Estimates, from a fitted model

ML-estimated band-gap energy [eV]
Er$_{0.9}$Lu$_{0.1}$SeI: 2.71
Pb$_{0.07}$Sr$_{0.93}$Se: 3.19
Ba$_{0.05}$NaSr$_{0.95}$P: 1.76
KSe$_2$Y: 3.27
Cd$_{0.94}$Ni$_{0.06}$Te: 1.41
Al$_{0.91}$B$_{0.09}$N: 5.86
Ca$_{2.9}$Sr$_{0.1}$Al$_2$H$_{12}$O$_{12}$: 6.49
Fe$_2$LaNdO$_6$: 2.06
GePrRbS$_4$: 3.21
Al$_{0.9}$Ga$_{0.1}$Sb: 1.53
AsIrSe: 1.31
Na0.4Ag0.6IO4: 2.38
AlGaAg2S4: 3.00
SmEuS3: 1.54
monoclinic Bi$_{1.6}$Fe$_{0.4}$O$_3$ [P2$_1$/c]: 2.17
Bi$_2$HgO$_4$: 2.43
Cl$_6$Cs$_2$HY: 6.89
Hg$_2$Se$_4$Si: 1.61
Na$_3$ScBr$_{0.48}$Cl$_{5.52}$: 4.90
GdRb$_9$Te$_6$: 2.36
CsHo(TeS3)2: 1.87
PrTe66: 0.37
Sn$_{3.6}$Ge$_{0.4}$SSe$_3$: 0.93
Ni$_3$Pt$_2$SSe$_4$: 0.22